Rough figures, taken from calculations and perturbed at random

approximate HSE06 gives a complex of Ca at a Hf site and Ta on the Hf site in monoclinic HfO2 [P21/c] an energy of the -2/-3 transition above the valence band top of 5.75 eV.